Approximate values from a learned model for known or invented materials.

We ran ML-DFT-r2SCAN on the (010) surface of Zn4GeO6 (Pmma) and found that its energy of adsorption of H2O (r²SCAN meta-GGA) is -1.00 eV.
We ran ML-DFT-r2SCAN on Li6Al3Cd2Cu3F22 (C2/m, #12) and found that its CBM effective mass is 0.72 m0.
When amorphous Sb77Y23 oxide is calculated with ML-r2SCAN+rVV10 (remark: a learned potential made the glass), the volumetric mass density is 5.68 g/cc.
We ran ML-HSE06 with spin–orbit coupling on Zn0.8125Cd0.1875Se/AlP0.6875Sb0.3125 on GaAs(001) (remark: this method failed a lab check) and found that its valence band offset of the first layer with respect to the second layer is -0.80 eV.
We ran ML-DFT-HSE06 on C22H20N6O10Zn (P-1) and found that its estimated energy band gap is 3.46 eV.
We ran an ML model of a dielectric-dependent hybrid with spin–orbit coupling on the β-Al0.25In0.5Ga1.25O3/β-Al0.75In0.25GaO3 heterojunction grown on β-Al0.5Ga1.5O3(010) (remark: this method failed a lab check) and found that its valence band offset of the first layer with respect to the second layer is 0.15 eV.
When the tetragonal BaSe3(001)/tetragonal CuGaSe2(101) interface is calculated with ML-r2SCAN+rVV10 (remark: this method failed a lab check), the work of separation is 0.52 J/m^2.
When Nb2Pd9In intermetallic (I4mm, #107) is calculated with ML-DFT-r2SCAN, the ħω_p is 2.73 eV.
When the neutral point defect Vac_O in Ra2MgNpO6 (radium magnesium neptunium oxide) (Fm-3m, #225) (O-rich chemical potentials) is calculated with ML-DFT-r2SCAN, the defect formation enthalpy ΔHf is 4.67 eV.
When Cs3Pd6Se8 (Amm2) is calculated with ML-r2SCAN+rVV10, the ħω_p is 1.24 eV.
We ran ML-r2SCAN+rVV10 with HSE06 band edges on Fe(110) on ZrO2(100) (polar orthorhombic hafnia structure) and found that its electron Schottky barrier is 1.44 eV.
When ordered Nb0.5Ta0.5HfN2 (Ama2, #40) is calculated with ML-DFT-r2SCAN, the shear modulus G is 195 GPa.